| formula | symmetry | system | theory | remark | result |
|---|---|---|---|---|---|
| Co1 Ge2 O6 Pb1 | C2/c, No. 15 | (110) surface, from the bulk band edges | ML-HSE06 | - | ionization energy 6.99 eV |
| Ir2 Te4 Ti5 | R-3m, No. 166 | - | ML-r2SCAN+rVV10 | - | intraband plasma frequency 1.53 eV |
| Li2 O11 P3 | P-1, No. 2 | - | ML-r2SCAN+U | - | estimated band gap 1.80 eV |
| Ca1 Cs2 F6 Sr1 | P4/mmm, No. 123 | - | ML-r²SCAN | - | valence-band hole effective mass 4.4 m_0 |
| TiV7Cu2P30 | C2/c | - | ML-r²SCAN | - | bulk modulus B_0 119 GPa |
| Bi1 O1 Sc2 | P4/mmm, No. 123 | (104) surface | an ML model of the study of adsorption in HSE06+D4 (starting from r2SCAN+rVV10's structures) | - | ΔE_ads(CO) at the HSE06-D4 level -1.62 eV |
| C13H22N2O | P-1, No. 2 | - | ML-r²SCAN | - | electron effective mass m* 6.0 m_0 |
| Ca3WO6 | R-3 | (01-12) surface, from the bulk band edges | ML-HSE06 | - | ionization energy 5.78 eV |
| Cu4 O16 S1 W3 | P21/c, No. 14 | (100) surface | ML-r²SCAN | - | surface formation energy 0.44 J/m² |
| PdAs2 on c-BN(001) | - | - | ML-r²SCAN | - | interfacial energy σ 4.96 J/m² |
| amorphous Si84Co9B7 oxynitride with 71% N | - | - | ML-r2SCAN with HSE06's shift | a learned potential made the glass; this method failed a lab check | estimated optical band gap (Tauc) 3.98 eV |
| BiOBr monolayer on a ZrTe2 electrode | - | - | ML-r2SCAN+rVV10 with HSE06 band edges | this method failed a lab check | n-type barrier height 0.13 eV |